Machine-learning estimates, not calculations

crystal, symmetry, system, theory, result
monoclinic HfO2, -, complex of arsenic at the hafnium position and a hafnium-site vacancy, ML-hybrid DFT (HSE06), pairing energy (> 0 is attractive) for (As_Hf-V_Hf)^0 from As_Hf^+ + V_Hf^- 0.93 eV
CSi, F-43m, "vacancy-assisted diffusion of substitutional chromium on silicon sites, 3C, charge state +2", estimated DFT (r2SCAN), migration barrier 6.06 eV
sapphire (Al2O3), -, complex of titanium at the aluminum position and tungsten at the aluminum position, ML-hybrid DFT (HSE06), pairing energy (> 0 is attractive) for EF = Ev + Eg/2 0.28 eV